Wherever a method is named below, the value is a machine-learned estimate of what it would give, not a calculation or measurement. Some random noise has been added.

For an interstitial Nb atom at the buried interface of PtGe-covered Si(111) (remark: an idealized interface), we find the ML-r²SCAN bulk-to-interface segregation energy to be -1.6 eV.
Note on the Mn-F pair (Mnᵢ–Fᵢ) in zinc-blende SiGe (ordered alloy phase): binding energy (positive if they attract) (between neutral defects) with ML-HSE06 is 0.3 eV.
Using ML-r²SCAN, we find that the relaxed work of adhesion for a layer of CuZn(110) on a substrate of Mg-terminated KMgF3(001) with Al at an areal density of 4.2 nm^-2 sandwiched between them (remark: not checked against measurements) is 0.51 J m⁻².
Within the ML-r²SCAN approximation, the relaxed adhesion energy (work per area to split the interface, minimized over which surface keeps the impurity) for a layer of W(110) on a substrate of HfC(001) with 10.5 atoms of C per square nanometre sandwiched between them (remark: not checked against measurements) takes the value about 2.77 J m⁻².
Method: ML-r²SCAN+rVV10; property: relaxed work of separation (impurity left on the energetically preferred surface); structure: Nb(110) on corundum-structured Al2O3(11-20) with 8.4 atoms of H per square nanometre where the two meet (remark: this method failed a lab check: a work of adhesion's change between two substrates); value: 1.78 J m⁻².
For substitutional Ni on the Cu site next to substitutional Cd on the Cu site in Cu2O (Pn-3m), ML-HSE06 gives the E_b for neutral pair from neutral constituents (positive means attraction) as about 1.39 eV.
Evaluating the binding energy of the complex (neutral defects, positive = bound) for a substitutional cadmium impurity at the germanium site neighboring a substitutional scandium impurity at the germanium site in zinc-blende Si$_{0.5}$Ge$_{0.5}$ (long-range-ordered alloy) with ML-HSE06 gives 1.2 eV.
